Estimates for ideal, clean interfaces

estimated r²SCAN+rVV10 run on La2O2Te(102)/CaZn2P2(10-11) junction finished: work of separation = 0.7 J/m²
estimated r²SCAN+rVV10 run on CoSn(20-21)/MgAu(110) junction finished: work of separation = 1.9 J/m²
estimated r²SCAN+rVV10 run on LaBi(100)/Mo3Al2C(110) junction finished: work of separation = 1.9 J/m²
estimated r²SCAN+rVV10 run on PbBrF(001)/BaSnO3(100) junction finished: work of separation = 0.5 J/m²
estimated r²SCAN+rVV10 run on CrB(111)/CoSi2(111) junction finished: work of separation = 3.3 J/m²
estimated r²SCAN+rVV10 run on YCu5(10-10)/HfN(100) junction finished: work of separation = 2.6 J/m²
estimated r²SCAN+rVV10 run on PtCoO2(0001)/KZnF3(100) junction (remark: this method failed a lab check: work of separation) finished: work of separation = 1.9 J/m²
estimated r²SCAN+rVV10 run on NdS(100)/NbB(010) junction finished: work of separation = 2.2 J/m²
estimated r²SCAN+rVV10 run on Cu6Sn5(001)/CsBr(110) junction (remark: this method failed a lab check: work of separation) finished: work of separation = 0.5 J/m²
estimated r²SCAN+rVV10 run on Im-3m Ir3Ge7(110) on I4/mcm Mo5Ge3(110) finished: work of separation = 3.2 J/m²
estimated r²SCAN+rVV10 run on Ca3BiN(110)/Ca3SnO(110) junction finished: work of separation = 2.2 J/m²
estimated r²SCAN+rVV10 run on CuAu(101) on Li2SiO3(100) (lithium metasilicate structure) (remark: this method failed a lab check: a work of adhesion's change between two substrates) finished: work of separation = 0.5 J/m²
estimated r²SCAN+rVV10 run on SrRuO3(010)/TlBr(110) junction (remark: this method failed a lab check: work of separation) finished: work of separation = 0.7 J/m²
estimated r²SCAN+rVV10 run on TiAl(101) on top of LaGaO3(120) (orthorhombic perovskite structure) (remark: this method failed a lab check: a work of adhesion's change between two substrates) finished: work of separation = 2.1 J/m²
estimated r²SCAN+rVV10 run on MgAg(100)/GaSe(0001) (P63/mmc) junction (remark: this method failed a lab check: work of separation) finished: work of separation = 0.5 J/m²
estimated r²SCAN+rVV10 run on Zn(0001)/CdTe(100) junction (remark: this method failed a lab check: work of separation) finished: work of separation = 0.6 J/m²
estimated r²SCAN+rVV10 run on ZnSnF6(01-12)/HfO2(010) (Pbca) junction finished: work of separation = 1.8 J/m²
estimated r²SCAN+rVV10 run on P6/mmm TaB2(0001) on P63/mcm Zr5Ge3(0001) finished: work of separation = 4.3 J/m²
estimated r²SCAN+rVV10 run on YPt3(100)/La2O2Se(01-11) junction (remark: this method failed a lab check: work of separation) finished: work of separation = 1.5 J/m²
estimated r²SCAN+rVV10 run on Th2N2Te(101)/BeTe(111)A junction finished: work of separation = 1.1 J/m²
estimated r²SCAN+rVV10 run on SrNbO3(010)/rhombohedral CuAlO2(01-12) junction (remark: this method failed a lab check: work of separation) finished: work of separation = 1.6 J/m²
estimated r²SCAN+rVV10 run on NbIr3(111)/CoSi2(110) junction finished: work of separation = 4.7 J/m²
estimated r²SCAN+rVV10 run on Ni2In3(10-10)/ScCl3(0001) junction (remark: this method failed a lab check: work of separation) finished: work of separation = 0.3 J/m²
estimated r²SCAN+rVV10 run on CuBS2(101)/Bi2Te3(0001) junction finished: work of separation = 0.5 J/m²